Estimated by a model fitted to DFT

ML-HSE06 predicts that the Ta_Hf-Li_i pair in monoclinic HfO2 has a pair binding energy (Ta_Hf(-1) + Li_i(+1) → Ta_Hf–Li_i(0)) of 0.57 eV.